Surrogate-model predictions

m-hafnia, Cuᵢ-Nᵢ associate; ML-estimated HSE06 hybrid DFT (remark: shallow levels aren't counted); (+3/+4) transition level above the valence band: 1.49 eV